Estimated by a model fitted to DFT

1. rutile germanium(IV) oxide, migration of the I_O–V_O pair, q=+3: ML-estimated DFT (r2SCAN) migration barrier 2.82 eV
2. monoclinic zirconium(IV) oxide, migration of the As_O–V_O pair, q=+1: estimated hybrid DFT (HSE06) migration barrier 2.63 eV
3. 4H-carborundum, interstitial bismuth diffusion, q=+1: ML-predicted hybrid DFT (HSE06) migration barrier 2.47 eV
4. bulk 2H-tungsten(IV) sulfide, interstitial molybdenum diffusion, q=+2: estimated DFT (r2SCAN) migration barrier 1.18 eV
5. WC-type tantalum(III) nitride, migration of the I_N–V_N pair: estimated DFT (r2SCAN) migration barrier 4.54 eV
6. orthorhombic disilicon dinitride oxide, interstitial tungsten diffusion, q=+1: surrogate DFT (r2SCAN) migration barrier 0.82 eV
7. tetragonal tin(II) oxide, interstitial barium diffusion, q=+2: ML-estimated hybrid DFT (HSE06) migration barrier 0.78 eV
8. β-gallium sesquioxide, interstitial rhenium diffusion, q=+3: surrogate DFT (r2SCAN) migration barrier 1.37 eV
9. polar orthorhombic hafnium(IV) oxide, interstitial rhenium diffusion, q=+3: ML-predicted hybrid DFT (HSE06) migration barrier 2.94 eV
10. TaC (Fm-3m), Cr migration by the vacancy mechanism, rock-salt, on Ta's site, paired with a vacancy of Ta: ML-estimated DFT (r2SCAN) migration barrier 4.77 eV
11. GaP (F-43m), W migration by the interstitial mechanism, zinc-blende, charge 0: estimated hybrid DFT (HSE06) migration barrier 1.32 eV
12. Cu2O (Pn-3m), Al migration by the interstitial mechanism, cuprite, charge +1: ML-estimated DFT (r2SCAN) migration barrier 0.71 eV